ML-r²SCAN shifted to the HSE06 gap gives Li<sub>2</sub>MgW<sub>2</sub>O<sub>8</sub> (P-1) an optical absorption edge at 10 μm⁻¹ (direct transitions only) of 5.51 eV.